Estimates, from a fitted model

# ML-estimated Debye temperature θ_D [K]; ML-estimated melting point [kelvin]; ML-estimated atomic volume [Å³/atom]; ML-estimated energy of formation [eV per atom]
TaOsSi: 298 2400 14.61 -0.58
GdTeAsO: 221 1400 22.0 -2.0
Yb3SmS3O3: 299 1900 17.49 -3.0
NbAu2Ge: 177 1300 16.66 -0.19
TaAuSi: 303 1800 15.83 -0.31
Nb4.77Te3.8Se0.2: 256 1700 21.6 -0.47
TiGe3: 421 1200 16.41 -0.34
Ta0.79Nb0.21: 252 3000 18.03 -0.04
SeAl4 (I4/mmm): 360 1100 20.0 -0.29
AgTe2: 167 800 27.2 -0.05
YFe9Co3: 404 1600 13.07 -0.08
SbC2SeBr9: 115 370 31.5 -0.17
YbAg4Hg: 181 990 19.80 -0.23
hexagonal Pd2(Zn2Si)3 (No. 189): 335 960 15.15 -0.31
SrGa4Ni: 306 1000 18.61 -0.46
LaIrAl3.92Sn0.08Si2: 405 1700 18.38 -0.68
V0.776Co0.194Sb2: 281 1200 20.9 -0.16
Nb5Mo3: 335 2500 16.95 -0.10
Ni2PbSb: 226 1100 17.80 -0.19
Lu0.7Sc0.3MnSi: 365 1700 17.05 -0.64
LaMnIn: 201 1300 25.7 -0.38
Ho1.88Gd0.12SbO2: 239 1900 19.23 -2.9
CoSnP: 403 1100 15.89 -0.30
Sc5Fe4Se: 370 1500 17.17 -0.49
Au0.17Ca0.83Te2: 193 1200 31.0 -1.0
CaAsH: 299 1000 19.25 -0.76
CaAg2O2: 260 1500 15.08 -1.4
BaSe2Ni2O: 222 1400 20.2 -1.2
NdB2: 557 2200 13.11 -0.59
ScZr4N6: 620 2600 11.90 -1.9
SrLi2SiS4: 349 1400 20.3 -1.6
CaNi2Ge2: 323 1400 16.62 -0.55